These calculated values have been blurred a little, so none is exact

| Crystal | Symmetry | Case | Functional | Remark | Result |
|---|---|---|---|---|---|
| InGaZnO4 | No. 10 | Li–Hf complex (Li_Zn–Hf_In), chemically ordered alloy | approximate DFT-HSE06 | - | (2+/+) defect level above the top of the valence band 0.13 eV |
| β-Si3N4 | - | vacancy–Al complex (v_N–Al_Si) | approximate DFT-HSE06 | - | (2+/0) defect level above the top of the valence band 0.98 eV |
| diamond-cubic Ge | Fd-3m | S on Ge's site next to interstitial O | approximate DFT-HSE06 | - | (2+/+) defect level above the top of the valence band -0.5 eV |
| monoclinic HfO2 | - | Ti–Ca complex (Ti_Hf–Ca_Hf) | approximate DFT-HSE06 | the host may rearrange around Ca_Hf–Ti_Hf(+1); the host may rearrange around Ca_Hf–Ti_Hf(0) | (+/0) defect level above the top of the valence band 0.51 eV |
| α-quartz SiO2 | P3221 | B on Si's site next to N on O's site | approximate DFT-HSE06 | B_Si–N_O(+2) has rearranged away from the named sites; the host may rearrange around B_Si–N_O(+2) | (2+/+) defect level above the top of the valence band -0.03 eV |
| beta-Ga2O3 | - | Si–N complex (Si_Ga–N_O) | approximate DFT-HSE06 | N_O–Si_Ga(+5) is lower with its parts further apart; N_O–Si_Ga(+5) has rearranged away from the named sites; the host may rearrange around N_O–Si_Ga(+5); N_O–Si_Ga(+5) may not be converged | (5+/2+) defect level above the top of the valence band 0.74 eV |
| cubic BN | - | missing B atom | approximate DFT-HSE06 | - | (-/2-) defect level above the top of the valence band 2.88 eV |